Approximate values from a learned model (not calculations):

1. Ga₂CuB₆ in Pnma: ML-r2SCAN, quasi-harmonic to first order r2SCAN-calculated average linear thermal expansivity at room temperature 10.3 ppm/°C
2. Be₆TiSn₂O₁₂ in P1̄: ML-r2SCAN, quasi-harmonic to first order r2SCAN-calculated average linear thermal expansivity at room temperature 3.9 ppm/°C
3. ThSi₃Ge₄Mo₄ in P3₂12: ML-r2SCAN meta-GGA average linear thermal expansion coefficient at room temperature 8.0 ppm/°C
4. Tl₂Ba₂CuO₆ (TBCCO-2201) in P3̄m1: ML-r2SCAN, quasi-harmonic to first order r2SCAN-calculated average linear thermal expansivity at room temperature 15.4 ppm/°C
5. Ba3N2 in Ia-3: ML-r2SCAN meta-GGA average linear thermal expansion coefficient at room temperature 13.4 ppm/°C
6. GaScN₂ in Pmc2₁: ML-r2SCAN meta-GGA average linear thermal expansion coefficient at room temperature 3.8 ppm/°C
7. SrCa₃In₉As₃ in Pmmn: ML-r2SCAN meta-GGA average linear thermal expansion coefficient at room temperature 18.3 ppm/°C
8. TaNi₃Ge₂ in C2/m: ML-r2SCAN, quasi-harmonic to first order r2SCAN-calculated average linear thermal expansivity at room temperature 9.9 ppm/°C
9. MnTi₂O₅ in Cmce: ML-r2SCAN meta-GGA average linear thermal expansion coefficient at room temperature 6.4 ppm/°C
10. NiNb₂O₆ (nickel(II) niobate) in P4₂/mnm: ML-r2SCAN+U average linear thermal expansion coefficient at room temperature 7.1 ppm/°C
11. PdTe (palladium monotelluride) in P6₃/mmc: ML-r2SCAN meta-GGA average linear thermal expansion coefficient at room temperature 14.9 ppm/°C
12. AgO (argentic oxide) in P6̄2m: ML-r2SCAN meta-GGA average linear thermal expansion coefficient at room temperature 10.7 ppm/°C